These calculated values have been blurred a little, so none is exact.

With approximate HSE06, the binding energy (positive if they attract) (between neutral defects) for the F_N–Ge_Ga center in wurtzite gallium mononitride is 1.08 eV.
Estimated binding energy (positive if they attract) (between neutral defects) for the S_O–O_i center in alpha-quartz silicon(IV) oxide (approximate HSE06): about 2.7 eV.
Here the binding energy (positive if they attract) (between neutral defects) for the Ga_Si–C_i center in 4H-carborundum is given by approximate HSE06 as about 2.1 eV.
In the case of a vacancy of O next to a vacancy of O in cubic Sc2O3 (Ia-3), the binding energy (positive if they attract) (between neutral defects) from approximate HSE06 is about -0.2 eV.
